Learned estimates of DFT results for materials that may not exist.

the Tb-Cu-Ga-Al compound Tb2Cu4GaAl3 (P-4m2) was studied in ML-r2SCAN, where its elastic constant (C12) equals 56 GPa. Within ML-r2SCAN with spin–orbit coupling, lithium platinum indium oxide (LiPtInO4) (Imma) is found to have a conduction spin splitting coefficient α of 0.0000 eV Å. Sn6Ge5S2F28 (R3c) was studied in ML-r2SCAN+rVV10, where its distance to the next valence band equals 0.001 eV. Within ML-r2SCAN, silver gold selenide (AgAu8Se6) (R-3) is found to have a resistivity times mean free path of 35.9 ×10⁻¹⁶ Ω m².